Rough figures, taken from calculations and perturbed at random

Crystal & Space group & System & Method & Binding energy (positive if they attract) (N_O(+2) + Ta_Hf(+1) → N_O–Ta_Hf(+3)) [eV] \\
\hline
HfO2 & Pca21 & N_O-Ta_Hf complex & approximate HSE06 & -0.35 \\